# Machine-learning estimates (not calculations)

Calculations on the KPbCeBr$_{6}$ (10$\bar{1}$2) surface (space group P$\bar{3}$1c, #163) (from the bulk band edges) with ML-r2SCAN+U+rVV10 yield a valence band maximum below the vacuum level of 6.01 eV.
With ML-HSE06, we obtain for the (10-13) surface of VBr2 (space group P-3m1) (from the bulk band edges) a valence band maximum below the vacuum level of 6.51 eV.
With ML-r2SCAN, we obtain for the TmNbO$_{4}$ (0 1 0) surface (space group P2/c, #13) (from the bulk band edges) (remark: 4f levels left out) a valence band maximum below the vacuum level of 7.95 eV.
Calculations on the Rb$_{2}$ZrF$_{6}$ (3 3 1) surface (space group Fm$\bar{3}$m, #225) (from the bulk band edges) with ML-HSE06 yield a valence band maximum below the vacuum level of 10.29 eV.
Calculations on the La$_{2}$AlMoO$_{6}$ (1 0 0) surface (space group P2$_{1}$/c, #14) (from the bulk band edges) with ML-HSE06 yield a valence band maximum below the vacuum level of 4.33 eV.
Calculations on the BaAlUO$_{5}$ (1 1 0) surface (space group C2/c, #15) (from the bulk band edges) with ML-HSE06 yield a valence band maximum below the vacuum level of 5.59 eV.
Calculations on the NiNbO$_{4}$ (0 1 0) surface (space group P2/c, #13) (from the bulk band edges) with ML-r2SCAN+U yield a valence band maximum below the vacuum level of 7.03 eV.
Calculations on the Zn$_{4}$MnS$_{5}$ (1 0 $\bar{1}$) surface (space group Cm, #8) (from the bulk band edges) with ML-HSE06 yield a valence band maximum below the vacuum level of 6.67 eV.
With ML-r2SCAN, we obtain for the C$_{10}$H$_{13}$NO (0 0 1) surface (space group P2$_{1}$, #4) (from the bulk band edges) a valence band maximum below the vacuum level of 5.27 eV.
Calculations on the rock-salt MgO (3 1 1) surface (from the bulk band edges) with ML-r2SCAN yield a valence band maximum below the vacuum level of 5.51 eV.
Calculations on the (100) surface of KSnCl3 (space group P-4) (from the bulk band edges) with ML-r2SCAN+rVV10 yield a valence band maximum below the vacuum level of 6.15 eV.
Calculations on the MgSc$_{2}$SnO$_{6}$ (1 0 1) surface (space group C2/c, #15) (from the bulk band edges) with ML-HSE06 yield a valence band maximum below the vacuum level of 7.60 eV.
Calculations on the AlRh$_{2}$F$_{9}$ (1 2 1) surface (space group P4$_{2}$/m, #84) (from the bulk band edges) with ML-HSE06 yield a valence band maximum below the vacuum level of 9.46 eV.
Calculations on the AgC$_{5}$O$_{3}$NH$_{4}$Se (1 0 1) surface (space group C2, #5) (from the bulk band edges) with ML-HSE06 yield a valence band maximum below the vacuum level of 6.39 eV.
Calculations on the Zn$_{3}$P$_{2}$O$_{8}$ (1 1 1) surface (space group P$\bar{4}$n2, #118) (from the bulk band edges) with ML-r2SCAN yield a valence band maximum below the vacuum level of 7.77 eV.
With ML-HSE06, we obtain for the Hf$_{3}$Sn$_{5}$O$_{16}$ (1 0 $\bar{1}$) surface (space group C2, #5) (from the bulk band edges) a valence band maximum below the vacuum level of 8.30 eV.
With ML-r2SCAN, we obtain for the GdYS$_{3}$ (1 0 1) surface (space group Pnma, #62) (from the bulk band edges) a valence band maximum below the vacuum level of 5.91 eV.
With ML-HSE06, we obtain for the CaGeSe$_{2}$ (1 1 0) surface (space group I$\bar{4}$2d, #122) (from the bulk band edges) a valence band maximum below the vacuum level of 4.71 eV.
Calculations on the Li$_{4}$YPu$_{3}$S$_{8}$ (10$\bar{1}$4) surface (space group R$\bar{3}$m, #166) (from the bulk band edges) with ML-HSE06 yield a valence band maximum below the vacuum level of 5.07 eV.
With ML-HSE06, we obtain for the SrLi$_{4}$NiF$_{8}$ (0 1 0) surface (space group Ibca, #73) (from the bulk band edges) a valence band maximum below the vacuum level of 7.96 eV.
With ML-HSE06, we obtain for the Li$_{2}$Se (1 1 0) surface (space group Fm$\bar{3}$m, #225) (from the bulk band edges) a valence band maximum below the vacuum level of 5.77 eV.
Calculations on the (20-1) surface of Ca2Mg2As3 (space group C2/m) (from the bulk band edges) with ML-r2SCAN yield a valence band maximum below the vacuum level of 2.97 eV.
Calculations on the C$_{13}$H$_{18}$O$_{3}$ (1 0 0) surface (space group P2$_{1}$, #4) (from the bulk band edges) with ML-r2SCAN+rVV10 yield a valence band maximum below the vacuum level of 5.27 eV.
With ML-r2SCAN, we obtain for the (001) surface of KZn4(BO3)3 (space group P2/c) (from the bulk band edges) a valence band maximum below the vacuum level of 5.75 eV.
Calculations on the TiZn$_{2}$Fe$_{9}$WO$_{18}$ (1 0 1) surface (space group C2, #5) (from the bulk band edges) with ML-r2SCAN+U yield a valence band maximum below the vacuum level of 4.84 eV.
With ML-HSE06, we obtain for the (102) surface of Zn2OS (space group I-42d) (from the bulk band edges) a valence band maximum below the vacuum level of 6.80 eV.
Calculations on the LaNdO$_{3}$ (1 0 0) surface (space group Pnma, #62) (from the bulk band edges) with ML-r2SCAN (remark: 4f levels left out) yield a valence band maximum below the vacuum level of 5.49 eV.
With ML-r2SCAN+U, we obtain for the Ag$_{2}$KFeF$_{6}$ (1 1 1) surface (space group Fm$\bar{3}$m, #225) (from the bulk band edges) a valence band maximum below the vacuum level of 5.86 eV.
With ML-r2SCAN+U, we obtain for the MgInAlO$_{4}$ (1 1 1) surface (space group P4$_{1}$22, #91) (from the bulk band edges) a valence band maximum below the vacuum level of 6.27 eV.
Calculations on the SrHf(PO$_{4}$)$_{2}$ (1 1 $\bar{2}$) surface (space group C2/m, #12) (from the bulk band edges) with ML-r2SCAN yield a valence band maximum below the vacuum level of 7.98 eV.
Calculations on the SnMoO$_{4}$ (1 1 0) surface (space group P2$_{1}$3, #198) (from the bulk band edges) with ML-HSE06 yield a valence band maximum below the vacuum level of 7.23 eV.
With ML-HSE06, we obtain for the AgIn$_{3}$Sb$_{2}$Te$_{2}$ (1 0 1) surface (space group P$\bar{4}$m2, #115) (from the bulk band edges) a valence band maximum below the vacuum level of 5.09 eV.